To the reader: each result here is what a machine-learned model estimates the named functional would give, not a calculation or measurement. Some random noise has been added.

The association energy (positive = bound) for neutral pair from neutral constituents for a Pd–Hf defect pair (Pd_{Sc}–Hf_{Sc}) in cubic Sc₂O₃ (Ia3̄), according to surrogate HSE06 hybrid DFT, is about 0.75 eV.
Q: What is the surrogate HSE06 hybrid DFT association energy for neutral pair from neutral constituents (positive = bound) for Sb on O's site next to Se on O's site in cubic Sc2O3 (Ia-3)? A: 0.34 eV.
The predicted binding energy (positive if they attract) (between neutral defects) for the C_Zr–As_O pair in baddeleyite (zirconium(IV) oxide), using surrogate HSE06 hybrid DFT, is 1.4 eV.
The surrogate HSE06 hybrid DFT prediction for the pair binding energy for neutral pair from neutral constituents (isolated defects minus complex) of an Ag–Si defect pair (Ag_i–Si_O) in monoclinic zirconia is about 2.62 eV.
Surrogate HSE06 hybrid DFT predicts the association energy (> 0 is attractive) for neutral defects for the (Ru_Al–Mo_i) defect complex in wurtzite aluminium nitride to be 2.1 eV.
Our surrogate HSE06 hybrid DFT estimate of the binding energy (positive if they attract) (between neutral defects) for the $\mathrm{Pt_{i}}$–$\mathrm{C_{i}}$ center in C (Fd$\bar{3}$m, no. 227) is about 5.79 eV.
The surrogate HSE06 hybrid DFT result for the pairwise binding energy of monolayer MoS$_{2}$ containing an adsorbed tungsten atom and beryllium occupying one Mo site as nearest neighbours (remark: all defects neutral) is 4.65 eV.
For the binding energy (positive if they attract) (between neutral defects) for Ba on Mo's site next to Mn on Mo's site in 2H-MoS2 (P63/mmc), the surrogate HSE06 hybrid DFT value is 0.9 eV.
Q: What is the surrogate HSE06 hybrid DFT binding energy E_b (energy released on pairing) for neutral pair from neutral constituents for the Cl_i–Zr_i center in CuAu-I ordered InGaAs2 (#115, an ordered alloy)? A: about 0.5 eV.
The surrogate HSE06 hybrid DFT functional places the binding energy (positive if they attract) (between neutral defects) for a vacancy of As next to interstitial Ti in cubic BAs (F-43m) at about 4.03 eV.
With exchange and correlation described by surrogate HSE06 hybrid DFT, the E_bind for neutral defects (energy cost of separating the pair) for Ca on Si's site next to N on C's site in 4H-SiC (P63mc) is 3.5 eV.
